crystal & symmetry & system & theory & κ_lat without phonon-isotope scattering [W/mK] \\
\hline
tetragonal InMg2AgTe4 & I-42m & calculated at 300 K & ML-r2SCAN+rVV10 & 2.6 \\
orthorhombic BeKAs & Pnma & calculated at 300 K & ML-DFT (r2SCAN) & 4 \\